Output of a DFT surrogate for materials that may not exist (not calculations)

| crystal | space group | case | method | remark | result |
|---|---|---|---|---|---|
| La3BeSbS7 | R-3m | - | ML-DFT-HSE06 | - | predicted electronic band gap 1.9 eV |
| tantalum beryllium silicide TaBeSi | No. 194 | (11-21) face | ML-RPBE | - | E<sub>ad</sub> of N using RPBE -1.4 eV |
| zinc telluride | No. 186 | In<sub>Zn</sub> center, in the growth that favours it most | ML-r2SCAN+rVV10 with HSE06 band edges | further charges may be stable | defect formation energy at mid-gap 0.6 eV |
| Ti<sub>2</sub>MnCo<sub>3</sub> intermetallic | No. 166 | - | ML-DFT-r2SCAN | - | bulk elastic modulus 162 GPa |
| barium nickel platinum oxide Ba<sub>3</sub>NiPtO<sub>6</sub> | No. 167 | (01-12) face | ML-DFT-r2SCAN | - | γ<sub>surf</sub> 1.0 J/m² |
| indium(III) oxide | No. 206 | Cl<sub>O</sub> center | an ML model of the study of a defect (r2SCAN, against HSE06's band edges) | further charges may be stable | defect formation energy at mid-gap under the most favorable growth conditions 0.3 eV |
| 1L MoS<sub>2</sub>/W(110) interface | - | - | ML-r2SCAN+rVV10 | - | unrelaxed work of separation W<sub>sep</sub> 1.9 J/m² |
| interface between Sn(100) and HfSiO<sub>4</sub>(100) | - | - | ML-r2SCAN+rVV10 | this method failed a lab check | work of separation W<sub>sep</sub> 0.5 J/m² |
| Ni<sub>3</sub>Zn<sub>4</sub> intermetallic | No. 176 | - | ML-DFT-r2SCAN | - | formation energy -0.2 eV/atom |
| fcc Pt(100)/rhombohedral RbErO<sub>2</sub>(10-14) interface | - | - | ML-r2SCAN+rVV10 | this method failed a lab check | work of separation W<sub>sep</sub> 1.3 J/m² |
| sodium vanadium oxide Na<sub>4</sub>V<sub>2</sub>O<sub>7</sub> | No. 19 | v<sub>Na</sub> migration, ion charge: 1, path: the easiest | ML-r2SCAN on a learned potential's paths | - | migration barrier 0.5 eV |
| calcium zinc telluride CaZn<sub>2</sub>Te<sub>3</sub> | No. 60 | - | ML-r2SCAN+rVV10 | without LO-TO splitting | highest-frequency Γ mode without LO–TO splitting 226 cm⁻¹ |
| strontium palladium gallium silicide Sr<sub>2</sub>Pd<sub>6</sub>GaSi | No. 12 | - | ML-DFT-r2SCAN | - | predicted electronic band gap 0.0 eV |
| strontium gallium aluminum sulfide SrGaAlS<sub>4</sub> | No. 125 | Sc<sub>Al</sub> center, in the growth that favours it most | ML-r2SCAN with HSE06 band edges | further charges may be stable | defect formation energy at mid-gap 1.0 eV |
| radium strontium manganese oxide RaSrMn<sub>2</sub>O<sub>6</sub> | No. 194 | neutral V<sub>Ra</sub> center, Ra-rich | ML-r2SCAN+U | - | formation energy E<sub>f</sub> 9.4 eV |
| lanthanum indate | No. 15 | - | ML-DFT-r2SCAN | - | shear modulus 41 GPa |